Rough figures, taken from calculations and perturbed at random.

The predicted partition energy (inside In0.25Ga0.75As less inside GaAs) for C in place of As at the interface of In0.25Ga0.75As on GaAs(001) (1.56×10¹⁴ per cm²), using approximate HSE, is about -0.1 eV.
The approximate r2SCAN+rVV10 with HSE06 band edges functional places the conduction offset (film less substrate) for ZnAs(100) with a BaSnF₆(10-10) overlayer at about -0.11 eV.
The activation energy of diffusion obtained with approximate r²SCAN for the Cr–vacancy pair moving on the Cu sublattice in fcc copper (Fm-3m) is 1.70 eV.
Approximate r²SCAN lowest energy found relative to the nearest pair (charge -2, 4.02 Å apart) for the (Y_Hf–N_O) defect complex in monoclinic hafnia (P2₁/c): about -0.44 eV.
For In migration by the interstitial mechanism in HfO2 (Pca21, polar orthorhombic, charge +1), we find the approximate r²SCAN upper bound on the migration barrier (in all three dimensions) to be 1.85 eV.
